Formula	Method	Remark	E_c − E_F at the interface [eV]
TaPt2 on top of CdSe(0001)	ML-r2SCAN with HSE06 band edges	this method failed a lab check	-0.28
MoNi4 on top of Ge(110)	ML-r2SCAN with HSE06 band edges	this method failed a lab check	0.57
Au3In on CdZnTe2(001)	ML-r2SCAN with HSE06 band edges	this method failed a lab check	0.67
Nb3Pt on top of AlN(000-1)	ML-r2SCAN with HSE06 band edges	this method failed a lab check	2.05